compound & space group & functional & maximum local spin magnetic moment μ$_{spin}$ within a sphere [Bohr magnetons] \\
\hline
cubic FeGaPPt & F-43m, No. 216 & ML-r2SCAN & 2.13 \\